Properties predicted by machine learning for possibly hypothetical materials (not calculations):

ML PbI$_2$ supported on Rh(110) / ML-r2SCAN+rVV10 / unrelaxed work of separation 1.74 J/m²
AgAl$_2$O$_4$ (Pnnm, no. 58) / ML-r2SCAN meta-GGA / predicted band gap 0.79 eV
Y$_{30}$Mn$_6$C$_{13}$N$_{14}$ (I4/mmm, no. 139) / ML-r2SCAN meta-GGA / bulk modulus 135 GPa
LuAl$_3$O$_6$ (P$\bar{1}$, no. 2) / ML-r2SCAN meta-GGA / formation energy -3.42 eV/atom
TlGeF$_3$ (P2$_1$/m, no. 11) / ML-r2SCAN+rVV10 / predicted band gap 3.67 eV
tetragonal TaAs(001) on a tetragonal CdSnP$_2$(110) substrate / ML-r2SCAN+rVV10 (remark: this method failed a lab check) / work of separation 3.10 J/m²
Y5N4Br2 (R3) / ML-r2SCAN+rVV10 / formation energy -1.95 eV/atom
rhombohedral Ba3LiS6U (R-3c) / ML-r2SCAN meta-GGA / mean lattice thermal conductivity with one isotope of each element at 300 K by the Boltzmann equation in r2SCAN 1.35 W/(m K)